amorphous SiO2/HfO2 with a mixed-oxide dipole layer (75% Mg, 25% Te) by ML-DFT-r2SCAN (remark: a learned potential made the glass; this method failed a lab check; the HfO2 is largely crystalline) -> threshold shift -0.40 V
junction between InGaP (81.25% In) and AlAsP (12.5% P), coherently strained to (110)-oriented In0.25Ga0.75As by ML-HSE06 + spin-orbit coupling (remark: this method failed a lab check) -> electron barrier from the first layer into the second 0.3 eV
Ge2OCl6 [Pa-3, #205] by ML-DFT-HSE06 -> estimated band gap 5.2 eV
Ag2SrBr2Cl2 [I-42d, #122] by ML-r²SCAN+rVV10 -> hole mass 1.7 m_e
NaI(100) (Fm-3m) on a ZnSb2O6(101) (P42/mnm) substrate by ML-r²SCAN+rVV10 (remark: this method failed a lab check) -> work of separation 0.6 J/m²
amorphous B71S17Zr12 oxide by ML-DFT-r2SCAN (remark: a learned potential made the glass) -> static dielectric constant 5.2
junction between GaAsSb (87.5% Sb) and Ge, coherently strained to (110)-oriented Cd0.3125Mg0.6875S by ML-HSE06 + spin-orbit coupling (remark: this method failed a lab check) -> electron barrier from the first layer into the second -0.2 eV
Mn4B [Pm-3m, #221] by ML-DFT-r2SCAN -> shear modulus 82 GPa
amorphous Si66Ta31Mg3 oxide by ML-DFT-r2SCAN (remark: a learned potential made the glass) -> formation energy -2.9 eV/atom
Nb3Sn(100) (Pm-3n) on a MgO(100) (Fm-3m) substrate, fit 2 by ML-r²SCAN+rVV10 (remark: this method failed a lab check) -> work of separation 1.1 J/m²
BiCuPdSe3 [P212121], interstitial Se by ML-r²SCAN with HSE06 band edges (remark: further charges may be stable) -> transition level above valence band (+1/0) 0.4 eV
ZrRb2Te7S [P-1, #2] by ML-DFT-HSE06 -> estimated band gap 1.0 eV